Crystal	Symmetry	System	Functional	Remark	Result
GeIrSe3S	C2/m	(110) face	an ML model of the study of adsorption in HSE06+D4 (starting from r²SCAN+rVV10's structures)	-	adsorption energy ΔE_O calculated with HSE06+D4 1.57 eV
ordered Sn0.875Ge0.125Se2	R-3m	-	ML-r²SCAN+rVV10	-	effective hole mass 0.80 m_e
Ru-doped Mo at 550 K	-	-	ML-r²SCAN	-	grain-boundary segregation free energy ΔG_seg -0.96 eV
HgPd4Mg10	C2/m	-	ML-r²SCAN	-	shear modulus μ 27.8 GPa
Ir	Fm-3m	dilute solid solution of strontium	ML-r²SCAN	-	heat of solution ΔH_sol from the pure element 3.53 eV
Ru(0001) contact to RbTbSe2(10-11)	-	-	ML-r²SCAN+rVV10 with HSE06 band edges	this method failed a lab check; 4f levels left out	Φ_Bn 0.72 eV
Ir(111) contact to ZnTe(110)	-	-	ML-r²SCAN+rVV10 with HSE06 band edges	this method failed a lab check	Φ_Bn 0.85 eV
amorphous Al71Ge19Si10 oxide	-	-	ML-r²SCAN+rVV10	a learned potential made the glass	formation energy relative to the pure elements -2.85 eV/atom
SiGe(001) contacted by PdSn4	-	-	ML-r²SCAN with HSE06 band edges	this method failed a lab check	Φ_Bn 0.77 eV
LaCe3N4	Cmmm	(110) face	an ML model of the study of adsorption in HSE06+D4 (starting from r²SCAN+rVV10's structures)	-	adsorption energy E_ads of CO calculated using HSE06 with the D4 dispersion correction -1.88 eV
Rb6Sr12Cu3Sn6H8Au5	P-1	-	ML-r²SCAN	-	predicted E_gap 0.36 eV
CsAcS2	P6_3/mmc	(10-12) face	ML-r²SCAN+rVV10	-	E_surf 0.61 J m⁻²